## β-Al<sub>0.75</sub>In<sub>0.5</sub>Ga<sub>0.75</sub>O<sub>3</sub>/β-Al<sub>1.5</sub>Ga<sub>0.5</sub>O<sub>3</sub> heterojunction grown on β-In<sub>0.25</sub>Ga<sub>1.75</sub>O<sub>3</sub>(−201)
an ML model of a dielectric-dependent hybrid + spin-orbit coupling results
remark: this method failed a lab check
electron barrier from the first layer into the second: 0.85 eV

## SrZr<sub>0.25</sub>Hf<sub>0.75</sub>O<sub>3</sub>/PbZrO<sub>3</sub> heterojunction grown on PrScO<sub>3</sub>(001)
an ML model of a dielectric-dependent hybrid + spin-orbit coupling results
remark: this method failed a lab check
electron barrier from the first layer into the second: -1.57 eV